Machine-learning estimates, not calculations

Compound, Theory, Work of separation W_sep [J/m²]
film of P4₂/ncm AuI (001) on Fddd SrN₆ (001), ML-estimated r2SCAN+rVV10, 0.18
film of P6/mmm TaB₂ (10-11) on Pm-3m Ni₃Si (110), ML-estimated r2SCAN+rVV10, 4.21
film of C2/m NbTe₂ (20-1) on P2₁3 PtAl (100), ML-estimated r2SCAN+rVV10, 0.93
film of Fm-3m Ag (111) on C2/m TaAs₂ (10-1), ML-estimated r2SCAN+rVV10, 1.41